Surrogate-model predictions

ML-r2SCAN+rVV10 run on cubic PtP2(100) on a B1 MgO(100) substrate finished: interfacial work of separation = 0.56 J/m^2
ML-r2SCAN+rVV10 run on hexagonal ScB2(11-20) on a monoclinic Cu6Sn5(001) substrate finished: interfacial work of separation = 3.06 J/m^2
ML-r2SCAN+rVV10 run on valentinite-structured Sb2O3(100)–Re(0001) interface (remark: this method failed a lab check: a work of adhesion's change between two substrates) finished: interfacial work of separation = 0.7 J/m^2
ML-r2SCAN+rVV10 run on P63/mmc Ru(10-10) on I4/mmm In(101) finished: interfacial work of separation = 3.14 J/m^2
ML-r2SCAN+rVV10 run on CsCl-type VTc(110) on a tetragonal PbTiO3(100) substrate (remark: this method failed a lab check: work of separation) finished: interfacial work of separation = 2.37 J/m^2
ML-r2SCAN+rVV10 run on hexagonal ZnO(10-10) on a β-TeO3(01-12) substrate finished: interfacial work of separation = 1.65 J/m^2
ML-r2SCAN+rVV10 run on hexagonal NiSb(10-11) on a cubic LaPt2(100) substrate finished: interfacial work of separation = 2.61 J/m^2
ML-r2SCAN+rVV10 run on B-type pentoxide-structured Nb2O5(100)–Cu3Au(111) interface (remark: this method failed a lab check: a work of adhesion's change between two substrates) finished: interfacial work of separation = 1.2 J/m^2